These calculated values have been blurred a little, so none is exact.

The association energy for neutral pair from neutral constituents (positive if bound) for the complex formed by C-site P and a vacant C site in 4H-carborundum, according to approximate hybrid DFT (HSE06), is 1.19 eV.
As for the complex formed by Zr-site Al and Zr-site La in monoclinic zirconium oxide (P21/c, monoclinic) (remark: the host may rearrange around Al_Zr–La_Zr(0)), the association energy for neutral pair from neutral constituents (positive if bound) with approximate hybrid DFT (HSE06) comes out at about 2.2 eV.
For the complex formed by Si-site B and O at an interstitial site in 4H-carborundum (remark: B_Si–O_i can rearrange into a lower defect), we find the approximate hybrid DFT (HSE06) association energy for neutral pair from neutral constituents (positive if bound) to be 1.55 eV.
The short answer is that the approximate hybrid DFT (HSE06) association energy for neutral pair from neutral constituents (positive if bound) for the complex formed by Al-site Mg and Al-site Y in alpha-aluminium oxide is about 0.35 eV.
